Estimates, from a fitted model

Hi all, just a reminder that the ML-estimated static dielectric constant of Ca<sub>4</sub>GdBi<sub>3</sub>O<sub>10</sub> is 22.1.